Machine-learning estimates, not calculations

Compound, Symmetry, Case, Method, Result
alpha-quartz SiO2, -, complex of phosphorus at an oxygen site and interstitial carbon, estimated HSE06, binding energy (positive if they attract) (between neutral defects) 3.16 eV
α-Al2O3, -, complex of Be at an Al site and a Zn atom occupying an Al site, estimated HSE06, equilibrium binding energy at the valence band's top -0.23 eV
monoclinic ZrO2, -, nearest-neighbor pair of a Be_i interstitial and lanthanum on the zirconium site, estimated HSE06, binding energy (positive if they attract) (La_Zr(-1) + Be_i(+2) → La_Zr–Be_i(+1)) 0.62 eV
2H-AlN, -, iron replacing an aluminum atom next to interstitial nickel, ML-HSE06, binding energy (positive if they attract) (Fermi level at the conduction band's bottom) 0.65 eV
rutile GeO2, -, vacancy of O next to interstitial Na, surrogate HSE06, binding energy for E_F pinned at the valence band's top -0.53 eV
wurtzite GaN, -, Cl_N substitution paired with a Mn atom occupying a Ga site, estimated HSE06, binding energy of the +2 complex 0.59 eV
"Hf0.5Zr0.5O2 in hafnia's polar orthorhombic form, with Hf and Zr in alternate (001) planes", -, F on O's site next to In on Hf's site, ML-estimated HSE06, binding energy (positive if they attract) (F_O(+1) + In_Hf(-1) → F_O–In_Hf(0)) 0.44 eV
zinc-blende CdTe, -, "extra, interstitial nitrogen atom beside phosphorus at a tellurium site", ML-estimated HSE06, pair binding energy for a Fermi level at the valence band's top 1.22 eV
Si2N2O, Cmc21, nearest-neighbor pair of interstitial O and Se replacing a N atom, surrogate HSE06, binding energy with pair and constituents neutral 3.9 eV
B4 ZnO, -, nearest-neighbour configuration of a single Cu atom replacing Zn and one Mn atom in an interstitial position, surrogate HSE06, energy gain upon Cu_Zn(0) + Mn_i(+2) → Cu_Zn–Mn_i(+2) 0.76 eV
4H-SiC, -, Be on Si's site next to interstitial N, surrogate HSE06, energy gain upon Be_Si(0) + N_i(+2) → Be_Si–N_i(+2) 3.29 eV
monoclinic HfO2, -, one C atom in place of a host O atom adjacent to one Na atom in place of a host Hf atom, estimated HSE06, fixed-charge binding energy (q = -2) 1.56 eV
"crystalline InGaZnO4, with Ga and Zn ordered in rows", -, Y on In's site next to a vacancy of Zn, ML-predicted HSE06, binding energy for E_F pinned at mid-gap 0.1 eV
β-Si3N4, P63/m, 1NN complex of a single H interstitial with Sb on the Si sublattice, estimated HSE06, binding energy at E_F = the valence band's top -0.68 eV
cubic BAs, F-43m, one Si atom in place of a host B atom immediately neighbouring Ni occupying one B site, ML-predicted HSE06, binding energy (attraction positive) for Ni_B(0) + Si_B(+1) → Ni_B–Si_B(+1) 0.04 eV
β-Ga2O3, C2/m, "indium replacing a gallium atom next to an extra, interstitial fluorine atom", ML-estimated HSE06, binding energy (Fermi level at the conduction band's bottom) 0.25 eV
silicon, -, Ag on Si's site next to Pt on Si's site, surrogate HSE06, pair binding energy at total charge 0 1.54 eV
CuAu-type InGaAs2, -, "Mg on the Ga site next to a Sb atom occupying a Ga site, an ordered alloy", surrogate HSE06, binding energy for E_F pinned at the valence band's top 0.48 eV
cubic Sc2O3, Ia-3, Ga_Sc-K_Sc complex, ML-estimated HSE06, "complex binding energy, Ga_Sc(0) + K_Sc(+1) → Ga_Sc–K_Sc(+1) 1.07 eV"
hexagonal La2O3, -, nearest-neighbor pair of a Hf atom occupying a La site and Ag in place of one La atom, ML-predicted HSE06, binding energy (positive if they attract) (Ag_La(-1) + Hf_La(+1) → Ag_La–Hf_La(0)) 0.46 eV
cassiterite (SnO2), -, Mg on the Sn sublattice immediately neighbouring substitutional Ga on the Sn site, surrogate HSE06, "energy lowering upon pairing, Ga_Sn(-1) + Mg_Sn(-1) → Ga_Sn–Mg_Sn(-2) 0.09 eV"
tetragonal SrTiO3, I4/mcm, complex of a F_O substitution and an Y atom occupying a Sr site, ML-HSE06, stabilization energy of the pair in F_O(+1) + Y_Sr(+1) → F_O–Y_Sr(+2) -0.2 eV
zinc-blende GaSb, F-43m, vacancy on the Ga sublattice in the first coordination shell of Hf occupying one Ga site, ML-estimated HSE06, charge-conserving binding energy for Hf_Ga(+1) + v_Ga(-3) → Hf_Ga–v_Ga(-2) 0.83 eV
cubic Y2O3, -, nearest-neighbour pair of the Zn_Y substitutional defect and the O_i defect, surrogate HSE06, pair binding energy at total charge -1 0.52 eV